crystal; space group; theory; result
AlSF; Pmc21, #26; ML-r2SCAN+U; elastic stiffness constant C13 26 GPa
Bi3Sc4Zr14Hf7Se29; C2/m, #12; ML-r2SCAN; calculated density 7.3 g cm⁻³
TlPdHo; P-62m, #189; ML-r2SCAN; mean atomic volume 22 Å³ per atom
LaPdGe2Al; Imm2, #44; ML-r2SCAN; elastic stiffness constant C12 63 GPa
AlGaMg4Ti2; P4/mmm, #123; ML-r2SCAN; worst-axis ρ_0λ 26 ×10⁻¹⁶ Ω m²
PtLa5Sb2; Pbam, #55; ML-r2SCAN+rVV10; imaginary permittivity ε″ at 633 nm 12
InSbSe3S; P1, #1; ML-r2SCAN+rVV10 shifted to the HSE06 gap; static refractive index n(0) 2.8
Sn4CoCa2; Amm2, #38; ML-r2SCAN; E(lowest non-FM order) − E(FM) -16 meV per magnetic atom
MoTiSc2O8; I-4, #82; ML-r2SCAN; optical anisotropy Δn 0.14
K3RbBr4; Cmmm, #65; ML-r2SCAN shifted to the HSE06 gap + spin-orbit coupling; predicted absorption onset relative to the band gap 0.03 eV
MgTeO4; Cmmm, #65; ML-r2SCAN shifted to the HSE06 gap; refractive index for 589 nm light polarised parallel to the c-axis 2.0
Zn3Pt4Mg; I4/mmm, #139; ML-r2SCAN; maximum plasma frequency 7.8 eV